{"formula": "SrScLiS3", "sg": "Pnma", "xc": "ML-r2SCAN", "electron effective mass [m₀]": 0.79}